Estimates for ideal, clean interfaces

compound & functional & remark & work of separation [J m⁻²] \\
\hline
Au(100) on top of β-W(111) & surrogate r²SCAN+rVV10 & - & 4.31 \\
LiTaO$_{3}$(11$\bar{2}$0) with a Ta(110) overlayer & surrogate r²SCAN+rVV10 & this method failed a lab check: a work of adhesion's change between two substrates & 2.62 \\
ThN(111) on top of Mo$_{3}$Ga(111) & surrogate r²SCAN+rVV10 & - & 3.6 \\
P63/mmc Ta2GaC(0001) on I-42d CuInS2(101) & surrogate r²SCAN+rVV10 & this method failed a lab check: work of separation & 3.19 \\
TiC(100) on top of wurtzite CuI(10$\bar{1}$0) & surrogate r²SCAN+rVV10 & this method failed a lab check: work of separation & 0.71 \\
P-3m1 HfTe2(0001) on I4/mcm Ta5Si3(110) & surrogate r²SCAN+rVV10 & - & 1.56 \\
Pm-3m TiRu(100) on Fm-3m Ac(111) & surrogate r²SCAN+rVV10 & - & 3.39 \\
CoAl(110) on top of AlF$_{3}$(01$\bar{1}$2) & surrogate r²SCAN+rVV10 & this method failed a lab check: work of separation & 0.46 \\
monoclinic Ga$_{2}$O$_{3}$(100) on top of CoO(100) & surrogate r²SCAN+rVV10 & - & 2.17 \\
Bi$_{2}$Ir$_{2}$O$_{7}$(110) on top of CoSi(110) & surrogate r²SCAN+rVV10 & - & 2.32 \\
Co-terminated CoSi(111) with an Al(111) overlayer & surrogate r²SCAN+rVV10 & this method has passed no lab check, and failed one on pairs that react & 2.69 \\
TaRu(101) on top of Pd$_{2}$Si(11$\bar{2}$1) & surrogate r²SCAN+rVV10 & - & 3.71 \\
TiSi$_{2}$(001) (Fddd) on top of NbIr(100) & surrogate r²SCAN+rVV10 & - & 4.8 \\
Ca(110) on top of rhombohedral MoS$_{2}$(0001) & surrogate r²SCAN+rVV10 & this method failed a lab check: work of separation & 1.22 \\
ZrH$_{2}$(101) on top of Tm(10$\bar{1}$0) & surrogate r²SCAN+rVV10 & - & 2.36 \\
ScRh$_{3}$(100) on top of TmOI(001) & surrogate r²SCAN+rVV10 & this method failed a lab check: work of separation & 1.18 \\
ZrGe(001) on top of NdCd(110) & surrogate r²SCAN+rVV10 & - & 2.06 \\
Be(0001) on top of Ti$_{4}$O$_{5}$(100) & surrogate r²SCAN+rVV10 & - & 2.56 \\
Nb$_{4}$O$_{5}$(100) on top of HfMo$_{2}$(111) & surrogate r²SCAN+rVV10 & - & 4.19 \\
Im-3m Ta(110) on R-3c GaBO3(10-11) & surrogate r²SCAN+rVV10 & this method failed a lab check: work of separation & 2.37 \\
Cu(100) on top of Cs$_{2}$PtC$_{2}$(11$\bar{2}$0) & surrogate r²SCAN+rVV10 & this method failed a lab check: work of separation & 1.15 \\
I-43m Ca4Al6O13(100) on Fm-3m SrSe(100) & surrogate r²SCAN+rVV10 & - & 0.93 \\
β-W(100) on top of TiSi(210) & surrogate r²SCAN+rVV10 & - & 4.61 \\
P6/mmm VB2(10-11) on P63/mmc Nb2AlC(0001) & surrogate r²SCAN+rVV10 & - & 5.03 \\